Values estimated by a neural network for possibly hypothetical materials (not first-principles results).

We ran ML-r2SCAN on a-Si-Sc-La-O (cation ratio Si:Sc:La = 78:14:8) (remark: a learned potential made the glass) and found that its energy of formation is -3.1 eV per atom.

We ran ML-r2SCAN on YGaMoO6 in P-6c2 and found that its hole effective mass is 4 m₀.

We ran ML-r2SCAN+rVV10 with HSE06 band edges on the Sc (0001)/NaCl (110) (rock salt structure) interface and found that its electron Schottky barrier is 1.1 eV.

We ran ML-r2SCAN+rVV10 with HSE06 band edges on a RuAl (100)/monoclinic Al2O3 (100) Schottky contact (remark: this method failed a lab check) and found that its electron Schottky barrier is 2.2 eV.

When Cr1 Fe1 K6 in P4/mmm is calculated with ML-r2SCAN, the G-modulus is 4.2 GPa.

When a Ba2 F1 O3 Y1(001) slab in P4/nmm is calculated with ML-r2SCAN+U, the surface energy γ is 0.4 J m-2.

We ran ML-r2SCAN+U, with HSE06's ε∞ on Mn10Zn2Ga2O17 in Cmm2 and found that its ε(0) is 11.

We ran ML-r2SCAN+rVV10 with HSE06 band edges on the Zn (0001)/1L-α-In2Se3 (tetrahedral In down) junction (remark: this method failed a lab check) and found that its electron Schottky barrier is 0.2 eV.

When a Cl substitutional on S in S2 Sc2 Se1 in Immm is calculated with ML-r2SCAN with HSE06 band edges (remark: further charges may be stable), the E(0/+) - E_VBM is 2.1 eV.

We ran ML-r2SCAN+rVV10 with HSE06 band edges on Fm-3m Xe(110) on P-62m CaAgAs(10-10) and found that its valence band offset of Xe with respect to CaAgAs is -5.4 eV.

We ran ML-r2SCAN+rVV10 on the Re (0001)/SrVO3 (110) (cubic perovskite structure) interface (remark: this method failed a lab check) and found that its work of separation is 1.8 J m-2.

We ran ML-r2SCAN on lithium aluminide in Fd-3m and found that its enthalpy of formation is -0.2 eV per atom.

We ran ML-r2SCAN and r2SCAN+rVV10 on Cs1 In1 S4 Si1 in P212121 and found that its optical permittivity ε_opt is 4.0.

We ran ML-r2SCAN on F1 In1 Mo1 O4 in C2/m and found that its bulk modulus K is 57 GPa.

We ran ML-r2SCAN+rVV10 on the IrO2 (110)/1L-InSe junction and found that its unrelaxed work of separation W_sep is 0.6 J m-2.

When CsKIn2O5 in C2 is calculated with ML-r2SCAN, the electron effective mass is 0.6 m₀.

We ran ML-r2SCAN on As2 Rh2 Y7 in Imm2 and found that its Drude plasma frequency is 1.6 eV.

We ran ML-r2SCAN+U on the neutral Ba vacancy in Ba2 Mo1 O5 in Pnma (Ba-rich regime) and found that its formation enthalpy is 8.6 eV.

We ran ML-r2SCAN on Nb1 O4 Si1 in Cccm (for T = 300 K) and found that its lattice thermal conductivity κ_pure of isotopically pure material is 19 W/m-K.

We ran ML-r2SCAN+rVV10 on InOF (101) deposited on Al5C3N (0001) (remark: this method failed a lab check) and found that its work of separation is 1.3 J m-2.

When As4 Cd1 Mg1 Sn2 in I-4 is calculated with ML-r2SCAN+rVV10, the mean κ_lat at 300 K with no phonon–isotope scattering (r2SCAN phonon BTE) is 8 W/m-K.

When Ti6Co5Zn in Immm is calculated with ML-HSE06, the predicted VBM–CBM gap is 0.0 eV.

When amorphous yttrium indium tin oxide (Y0.51In0.45Sn0.04O1.52) is calculated with ML-r2SCAN+rVV10 (remark: a learned potential made the glass), the formation energy E_f is -2.8 eV per atom.

When R-3m RbTmO2(0001) on Pnma SrY2O4(001) is calculated with ML-r2SCAN+rVV10 with HSE06 band edges (remark: 4f levels left out), the valence band offset of RbTmO2 with respect to SrY2O4 is 3.7 eV.